These calculated values have been blurred a little, so none is exact

corundum (Al2O3), Zn_Al-Zr_Al associate; approximate HSE06; Eb for Zn_Al⁻¹ + Zr_Al⁺¹ -> (Zn_Al-Zr_Al)⁰ (positive if bound): 0.91 eV
monoclinic HfO2 [#14], In_Hf-Nb_Hf associate; approximate HSE06 (remark: the host may rearrange around In_Hf(+1)); Eb for Fermi level at the host's own trapped hole's level (positive if bound): -0.23 eV
ZrO2 [#14], vacancy-assisted diffusion of substitutional Hf on Zr sites, monoclinic, -4 charge state; approximate HSE06; migration energy along [0 0 1]: 2.61 eV